Machine-learning estimates, not calculations

At the ML-HSE06 hybrid DFT level, Te on Si's site next to interstitial F in 4H-SiC (P63mc) shows a pair binding energy (energy cost of separating the pair) for Te(Si)^{••} + F(i)′ -> (Te(Si)–F(i))^{•} of 1.21 eV.